# Machine-learning estimates for known or invented materials

At the ML-r2SCAN+rVV10 level, bilayer YOCl (remark: this method failed a lab check) shows a work of separation of 0.266 J/m².
At the ML-r2SCAN+rVV10 level, 2L-Ta<sub>3</sub>SeCl<sub>7</sub> (remark: this method failed a lab check) shows a work of separation of 0.245 J/m².
According to ML-r2SCAN+rVV10, 2L-In<sub>2</sub>S<sub>5</sub> (remark: this method failed a lab check) has a work of separation of 0.380 J/m².
At the ML-r2SCAN+rVV10 level, 2L-TiOI (remark: this method failed a lab check) shows a work of separation of 0.254 J/m².
According to ML-r2SCAN+rVV10, bilayer Nb2GeTe4 (remark: this method failed a lab check) has a work of separation of 0.328 J/m².
At the ML-r2SCAN+rVV10 level, 2L-MoO<sub>3</sub> (remark: this method failed a lab check) shows a work of separation of 0.381 J/m².
At the ML-r2SCAN+rVV10 level, 2L-Mo<sub>2</sub>Te<sub>6</sub>I (remark: this method failed a lab check) shows a work of separation of 0.309 J/m².
According to ML-r2SCAN+rVV10, 2L-VH<sub>4</sub> (remark: this method failed a lab check) has a work of separation of 0.416 J/m².
At the ML-r2SCAN+rVV10 level, bilayer AgInP2Se6 (remark: this method failed a lab check) shows a work of separation of 0.266 J/m².
According to ML-r2SCAN+rVV10, 2L-PtTe (remark: this method failed a lab check) has a work of separation of 0.712 J/m².
According to ML-r2SCAN+rVV10, 2L-Zr<sub>2</sub>PS<sub>2</sub> (remark: this method failed a lab check) has a work of separation of 0.327 J/m².
According to ML-r2SCAN+rVV10, 2L-VTe<sub>2</sub> (remark: this method failed a lab check) has a work of separation of 0.361 J/m².
At the ML-r2SCAN+rVV10 level, 2L-TiOBr (remark: this method failed a lab check) shows a work of separation of 0.232 J/m².
At the ML-r2SCAN+rVV10 level, bilayer Ni2TlS3 (remark: this method failed a lab check) shows a work of separation of 0.424 J/m².
According to ML-r2SCAN+rVV10, bilayer SnNBr (remark: this method failed a lab check) has a work of separation of 0.226 J/m².
At the ML-r2SCAN+rVV10 level, bilayer Ta2PtAs6 (remark: this method failed a lab check) shows a work of separation of 0.417 J/m².